Estimates, from a fitted model

# ML-estimated band gap E_g [eV]; ML-estimated heat of formation [eV/atom]
Na3In0.6Ga0.4N2 = 1.5 -0.25
Ba0.19Sr0.81O = 5.0 -3.0
Sc0.46S0.53As1.54Se2.47 = 1.2 -0.55
CaMg0.5Sb2Zn1.5 = 0.34 -0.59
K0.08Cs0.92F = 9.6 -2.9
NiO0.87F0.13 = 3.8 -1.3
Li2MgAs2O7 = 5.5 -2.1
GaN0.94O0.06 = 3.2 -0.78
Sr2PbCrO6 = 1.8 -2.3
GdIn3S2.4Se3.6 = 1.2 -1.1
CsTbSi0.25Ge0.75S4 (P212121) = 3.3 -1.5
Sm4Se3N2 (#12) = 1.8 -2.0
Pd1.94Mn0.06S3 = 0.9 -0.30
Bi1.7As0.3YO4Cl = 2.5 -2.2
La0.4CuCsCe1.6Se4 = 1.6 -1.8
Cs3Nb2BS11 = 2.1 -1.0